Surrogate-model predictions

surrogate DFT-HSE06 gives Sc on Ga's site next to interstitial O in wurtzite GaN (P63mc) a binding energy (positive = bound) for Sc_Ga^{0} + O_i^{0} ⇌ (Sc_Ga–O_i)^{0} of 0.56 eV. ML-estimated DFT-HSE06 predicts that the In–Mg complex (InSn–MgSn) in cassiterite (tin dioxide) has a binding energy (positive = bound) for In_Sn^{-} + Mg_Sn^{-} ⇌ (In_Sn–Mg_Sn)^{2-} of -0.03 eV. surrogate DFT-HSE06 predicts that the In–Si complex (InGa–SiAs) in cubic gallium arsenide has a binding energy (positive = bound) for E_F at midgap of -0.04 eV. surrogate DFT-HSE06 gives the Ba–F complex (Ba_C–F_i) in 4H-silicon carbide a binding energy (positive = bound) for neutral defects of 3.15 eV. ML-DFT-HSE06 predicts that the N–Na complex (N_i–Na_i) in alpha-quartz silica has a binding energy (positive = bound) for N_i^{+} + Na_i^{+} ⇌ (N_i–Na_i)^{2+} of -1.13 eV. surrogate DFT-HSE06 predicts that Si substituting for Al complexed with an interstitial vanadium atom in theta-alumina has a binding energy (positive = bound) for Si_Al^{0} + vanadium_i^{0} ⇌ (Si_Al–vanadium_i)^{0} of 1.38 eV. estimated DFT-HSE06 predicts that the Al–Nb complex (AlIn–NbGa) in CuAu-I ordered In0.5Ga0.5As (ordered alloy structure) has a binding energy (positive = bound) for Al_In^{0} + Nb_Ga^{2+} ⇌ (Al_In–Nb_Ga)^{2+} of -0.06 eV. ML-predicted DFT-HSE06 gives the Re–Si complex (ReMo–SiMo) in molybdenite (molybdenum disulfide) (P63/mmc) a binding energy (positive = bound) for neutral defects of 1.05 eV.